ML-r2SCAN+rVV10 predicts that Co2RhSe4 (#12) has a predicted VBM–CBM gap of 0.00 eV. ML-r2SCAN+U+rVV10 gives BaZn4NiSe2O12 (#160) a predicted VBM–CBM gap of 1.80 eV. ML-r²SCAN predicts that Sr3TaO5 (#4) has a predicted VBM–CBM gap of 0.54 eV. ML-r²SCAN predicts that Mn2Ru6Pt2Au5 (P63/mcm) has a predicted VBM–CBM gap of 0.00 eV. ML-r2SCAN+rVV10 gives KNaGa2Te2Se2 (C2/c) a predicted VBM–CBM gap of 1.79 eV. ML-r²SCAN gives MgPtAu (I4mm) a predicted VBM–CBM gap of 0.00 eV. ML-r²SCAN gives Ca2Zn6Ga (#164) a predicted VBM–CBM gap of 0.00 eV. ML-r²SCAN predicts that KInZn6S8 (#225) has a predicted VBM–CBM gap of 1.13 eV.